Machine-learning estimates, not calculations

Compound	Space group	Case	Theory	Remark	Result
polar orthorhombic HfO2	Pca21	1NN complex of the Sc-on-Hf substitution with Si at a site normally held by Hf	ML-estimated HSE06	shallow levels aren't counted	transition level above valence band (-2/-3) 5.23 eV
zinc-blende ZnTe	-	P on Te's site next to W on Zn's site	ML-estimated HSE06	-	neutral complex dissociation energy 1.55 eV
zinc-blende GaAs	-	first-neighbour pair formed by the Ti-on-Ga substitution and Ca at a site normally held by Ga	ML-estimated HSE06	shallow levels aren't counted	thermodynamic 0/-1 level above the valence band 1.02 eV
monoclinic ZrO2	P21/c	Ba occupying one Zr site in the first coordination shell of the Fe_Zr substitutional defect	estimated HSE06	-	binding energy for all-neutral constituents 1.13 eV
diamond	-	interstitial Be and the Si_C substitutional defect side by side	ML-estimated HSE06	-	binding energy (Fermi level at mid-gap) -0.11 eV
4H-SiC	-	Sc occupying one C site directly beside one Ge atom in place of a host Si atom	ML-HSE06	shallow levels aren't counted	thermodynamic +1/0 level above the valence band 1.19 eV
HfZrO4	Pc	N on O's site next to interstitial F, an ordered alloy	ML-estimated HSE06	shallow levels aren't counted	0/-2 level relative to the VBM 2.4 eV
beta-Si3N4	-	interstitial H and a single Sc atom replacing Si on neighbouring sites	ML-predicted HSE06	-	pair binding energy (Sc_Si(-1) + H_i(-1) → Sc_Si–H_i(-2)) -0.18 eV
litharge-type SnO	-	Nb-on-Sn substitution and Cu at an interstitial site side by side	ML-HSE06	-	binding energy, neutral complex from neutral partners -0.12 eV
wurtzite BeO	-	B occupying one Be site adjacent to one N atom in place of a host O atom	ML-HSE06	-	binding energy (positive if they attract) (B_Be(-3) + N_O(-1) → B_Be–N_O(-4)) -0.69 eV
zinc-blende CdTe	-	first-neighbour pair formed by one Mg atom in place of a host Cd atom and the W_Cd substitutional defect	estimated HSE06	-	neutral-state association energy 0.07 eV
TiSi2	Fddd	N_Ti with a neighbouring V_Ti, C54	ML-r2SCAN	-	migration enthalpy 3.74 eV